Estimated by a model fitted to DFT

estimated r²SCAN+rVV10 predicts that TiRu(100) on a PtTe2(0001) substrate has a work of separation of 2.2 J/m².
estimated r²SCAN+rVV10 gives BaAg5(11-21) on a Ba2HfS4(101) substrate (remark: this method failed a lab check: work of separation) a work of separation of 1.21 J/m².